* Ba3ZnGeN4 [Pnna]: ML-r²SCAN static k value 23
* Li3SmTe3 [R-3]: ML-r²SCAN static k value 12
* FrMnBr3 [P6_3/mmc]: ML-r2SCAN+U+rVV10 and HSE06 static k value 8
* Ba2ScN3 [P-1]: ML-r²SCAN static k value 22
* CdSbS2At [Pnma]: ML-r²SCAN static k value 39
* ZnCoHfO4 [Imma]: ML-r2SCAN+U and HSE06 static k value 15
* GdNd15O24 [C2]: ML-r2SCAN and HSE06 static k value 14
* CaGe2S5 [Cmce]: ML-r²SCAN static k value 11